{"compound": "(120) Ni₉CuO₁₀ surface", "space_group": "#2", "system": "from the bulk band edges", "method": "ML-r2SCAN+U", "ionization potential [eV]": 4.29}
{"compound": "Tc2GaAlSi2", "space_group": "P4mm", "system": "(110) surface, from the bulk band edges", "method": "ML-HSE06", "ionization potential [eV]": 4.53}